Neural-network predictions (not first-principles results)

At the ML-r2SCAN+rVV10 with HSE06 band edges level, TiN(001) on HfGeO4(001) (scheelite structure) shows a φBn of 1.32 eV.
According to ML-r2SCAN+rVV10 with HSE06 band edges, the MgF2(100) (rutile structure)/Pd(001) interface has a φBn of 3.10 eV.